Compound & Symmetry & Method & Heat of formation [eV per atom] \\
\hline
monoclinic AuMnO3 & P21/m, #11 & ML-r²SCAN & -1.1 \\